Machine-learning estimates, not calculations

ML-HSE06 run on anatase (TiO2), I replacing O paired with Na replacing Ti (remark: shallow levels aren't counted) finished: transition level (2−/0) above E_v = 1.73 eV
ML-estimated HSE06 run on monoclinic HfO2 (space group P21/c), La on Hf's site next to interstitial O finished: E_bind (La_Hf′ + O_i• → (La_Hf-O_i)×, positive = bound) = 0.92 eV
surrogate HSE06 run on alpha-quartz SiO2, Lu replacing Si paired with an interstitial Cr atom (remark: shallow levels aren't counted) finished: donor level (0/+) above E_v = 3.88 eV
ML-predicted HSE06 run on InGaZnO4 (space group P2/m), Al replacing Zn paired with B replacing In, an ordered alloy finished: E_bind (Fermi level at the conduction band minimum, positive = bound) = 0.13 eV
ML-HSE06 run on wurtzite AlN (space group P63mc), B on Al's site next to W on Al's site (remark: shallow levels aren't counted) finished: triple donor level (2+/3+) above E_v = 1.65 eV
estimated HSE06 run on monoclinic ZrO2, Cl replacing O paired with an interstitial Cr atom finished: E_bind (Cl_O• + Cr_i• → (Cl_O-Cr_i)••, positive = bound) = -0.06 eV
estimated HSE06 run on sapphire (Al2O3), Cl replacing O paired with an interstitial Cu atom (remark: shallow levels aren't counted) finished: triple donor level (2+/3+) above E_v = 2.29 eV
ML-estimated HSE06 run on hexagonal La2O3 (space group P-3m1), C replacing La paired with Zn replacing La finished: E_bind (C_La′′′′′ + Zn_La′ → (C_La-Zn_La)′′′′′′, positive = bound) = 0.04 eV
ML-HSE06 run on diamond-cubic Ge (space group Fd-3m), interstitial Mn next to interstitial O finished: E_bind (neutral pair from neutral constituents, positive = bound) = 0.53 eV
surrogate HSE06 run on ordered Hf0.5Zr0.5O2 (space group Pc), Cu replacing Hf paired with an interstitial F atom, an ordered alloy finished: E_bind (Fermi level at the host's own trapped hole's level, positive = bound) = 0.75 eV
ML-r²SCAN run on ZnSe, diffusion of interstitial Hf, +2 charge state finished: migration barrier = 1.38 eV
estimated HSE06 run on 4H-SiC, Al replacing C paired with an interstitial Ni atom (remark: shallow levels aren't counted) finished: acceptor level (−/0) above E_v = 1.96 eV